According to ML-r2SCAN+rVV10 shifted to the HSE06 gap, Cs2CaAt2I2 (space group I4/mmm, no. 139) has a 589 nm refractive index of 1.9.
According to ML-r2SCAN+rVV10 shifted to the HSE06 gap, Ag2TlBiBr6 (space group R-3) has a 589 nm refractive index of 2.3.